ML-r2SCAN+rVV10 with HSE06 band edges predicts that P6/mmm LaCu2(10-11) on F-43m GaP(111)B (remark: this method failed a lab check) has an electron barrier of 1.29 eV.

ML-r2SCAN+rVV10 with HSE06 band edges predicts that orthorhombic PdSi(101) on orthorhombic Bi2TeO6(010) (remark: this method failed a lab check) has an electron barrier of 0.38 eV.

ML-r2SCAN+rVV10 with HSE06 band edges predicts that hexagonal Cd(10-10) on orthorhombic BaCu2Se2(001) (remark: this method failed a lab check) has an electron barrier of 1.08 eV.

ML-r2SCAN+rVV10 with HSE06 band edges predicts that cubic Cu(111) on cubic YPtSb(110) (remark: this method failed a lab check) has an electron barrier of 0.65 eV.

ML-r2SCAN+rVV10 with HSE06 band edges gives Cmcm ZrSi2(001) on P63/mmc BaAgP(0001), fit 2 (remark: this method failed a lab check) an electron barrier of 0.95 eV.

ML-r2SCAN+rVV10 with HSE06 band edges predicts that rhombohedral PtCoO2(01-12) on cubic LaAlO3(110) (remark: this method failed a lab check) has an electron barrier of 1.75 eV.

ML-r2SCAN+rVV10 with HSE06 band edges gives tetragonal WSi2(101) on rhombohedral LaAlO3(10-11), coincidence cell 3 (remark: this method failed a lab check) an electron barrier of 1.26 eV.

ML-r2SCAN+rVV10 with HSE06 band edges gives cubic ThN(111) on hexagonal Li3P(0001), coincidence cell 2 (remark: this method failed a lab check) an electron barrier of -0.22 eV.